Machine-learning estimates, not calculations

h-BN (space group P63/mmc), Ta_B–B_N; ML-estimated HSE; binding energy (positive if they attract) (B_N(0) + Ta_B(0) → B_N–Ta_B(0)): 3.55 eV
2H-MoS2, Mo_i–W_Mo; ML-predicted HSE; binding energy (positive if they attract) (W_Mo(0) + Mo_i(+2) → W_Mo–Mo_i(+2)): 0.12 eV
tetragonal SnO, Ti_Sn–Fe_Sn; ML-estimated HSE; binding energy (positive if they attract) (Fe_Sn(0) + Ti_Sn(0) → Fe_Sn–Ti_Sn(0)): 0.04 eV
4H-SiC (space group P63mc), B on C's site next to Cr on C's site; surrogate HSE; binding energy (positive if they attract) (B_C(-1) + Cr_C(0) → B_C–Cr_C(-1)): 0.21 eV
cuprite (Cu2O), Fe_Cu–F_O; surrogate HSE; binding energy (positive if they attract) (F_O(0) + Fe_Cu(+1) → F_O–Fe_Cu(+1)): 0.2 eV
tungstenite (WS2) (space group P63/mmc), Vac_W–K_W; ML-estimated HSE; binding energy (positive if they attract) (K_W(-1) + v_W(-1) → K_W–v_W(-2)): 2.61 eV
c-In2O3, Ni_i–N_O; surrogate HSE; binding energy (positive if they attract) (between neutral defects): 1.54 eV
wurtzite GaN, Y_Ga–Y_Ga; estimated HSE; binding energy (positive if they attract) (Y_Ga(0) + Y_Ga(0) → Y_Ga–Y_Ga(0)): -0.11 eV
quartz-type GeO2, O_Ge–Nb_Ge; estimated HSE; binding energy (positive if they attract) (Nb_Ge(+1) + O_Ge(0) → Nb_Ge–O_Ge(+1)): 0.87 eV
zinc blende GaAs, Sr_Ga–Be_Ga; surrogate HSE; binding energy (positive if they attract) (between neutral defects): 0.63 eV
diamond cubic Si (space group Fd-3m), Ge on Si's site next to interstitial Ni; ML-HSE; binding energy (positive if they attract) (between neutral defects): -0.07 eV
quartz (SiO2) (space group P3221), Li_i–Nb_Si; surrogate HSE; binding energy (positive if they attract) (Fermi level at mid-gap): -0.41 eV